Task: estimate the ML-HSE06 result for LiP₄O₆(N₃) [P6/mmm, hexagonal].
Answer: estimated band gap 6.5 eV